The following values are all machine-learning estimates of the named functional's results, rather than calculations or measurements. Some random noise has been added.

Property: relaxed work of adhesion; system: Pt(111) on PtCoO2(01-12) (delafossite structure) with 9.7e14 S atoms per square centimetre between them (remark: not checked against measurements); surrogate r2SCAN value: about 0.8 J/m2.
Going by surrogate r2SCAN+rVV10, the work of separation after relaxation for W(110) on C-ended ζ-Fe2N-type W2C(110) with an amount of P equivalent to 0.82 ML where the two meet (remark: this method has passed no lab check, and failed one on pairs that react) should be about 1.8 J/m2.
With surrogate r2SCAN, the relaxed adhesion energy (work per area to split the interface, minimized over which surface keeps the impurity) for LiTaO3(10-10) (lithium niobate structure) coated with Cr(110), with S at an areal density of 10.7 nm^-2 at the boundary (remark: not checked against measurements) is 0.0 J/m².
Applied to Ru(0001) bonded to baddeleyite-type HfO2(-111) with 0.43 ML of O in between (remark: this method failed a lab check: a work of adhesion's change between two substrates), surrogate r2SCAN+rVV10 gives the relaxed film-substrate work of separation as 1.48 J/m2.
Method: surrogate r2SCAN+rVV10; property: work of separation (relaxed separated slabs minus the joined interface, per unit area, with the impurity on its preferred side); structure: Al3Sc(111) on AlF3(01-12) (rhombohedral trifluoride structure) with 6.2 S atoms per square nanometre trapped beneath the film (remark: this method failed a lab check: a work of adhesion's change between two substrates); value: 0.4 J/m².
For a system consisting of In(101) bonded to MoB2(10-14) (rhombohedral MoB2 structure) with F at a coverage of 1/3 ML in between (remark: not checked against measurements), the surrogate r2SCAN interfacial work of separation (both surfaces relaxed, impurity retained by the one that binds it more strongly) is about 0.9 J/m².
The surrogate r2SCAN prediction for the relaxed film-substrate work of separation of the Pt(111)/fluorite-type CaF2(111) stack with 3.4 F atoms per square nanometre between the layers (remark: not checked against measurements) is 0.33 J/m².
For Rh(001) deposited over P at a dose of 2.5e14 cm^-2 on AlF3(10-10) (rhombohedral trifluoride structure) (remark: not checked against measurements), surrogate r2SCAN gives the relaxed work of separation as about 0.0 J/m².
Method: surrogate r2SCAN+rVV10; property: relaxed separation work (lower of the values for leaving the impurity on the film or on the substrate); structure: Pb(111) in contact with Hf-ended HfB2(0001) (aluminium diboride structure) across an interface containing H impurities at 1.3e15 cm⁻² (remark: this method has passed no lab check, and failed one on pairs that react); value: about 0.85 J/m2.
